cubic Ag4(SSe4)W (#198) by ML-r2SCAN -> orientation-averaged linear expansion coefficient α(300 K) 15.5 10⁻⁶/K
S3Pt2Zn18 (Fm-3m) by ML-r2SCAN -> orientation-averaged linear expansion coefficient α(300 K) 17.5 10⁻⁶/K
cubic ZrCuNi18Ir3 (#227) by ML-r2SCAN -> orientation-averaged linear expansion coefficient α(300 K) 10.1 10⁻⁶/K
Ca2HfN2 (P-3m1) by ML-r²SCAN, quasi-harmonic to first order -> αV/3 at 300 K (r2SCAN) 10.3 10⁻⁶/K
monoclinic Bi2(SeO3)2(SeO4) (#15) by ML-r2SCAN -> orientation-averaged linear expansion coefficient α(300 K) 12.9 10⁻⁶/K
cubic Cr3Co (#223) by ML-r2SCAN -> orientation-averaged linear expansion coefficient α(300 K) 11.2 10⁻⁶/K
orthorhombic Si4Ag2HgTe6S4 (#31) by ML-r²SCAN+rVV10, quasi-harmonic to first order -> αV/3 at 300 K (r2SCAN) 11.2 10⁻⁶/K
cubic MgBa3S4 (#215) by ML-r²SCAN+rVV10, quasi-harmonic to first order -> αV/3 at 300 K (r2SCAN) 8.4 10⁻⁶/K